Yb/c-BN(110); ML-r²SCAN; interfacial energy 2.5 J m-2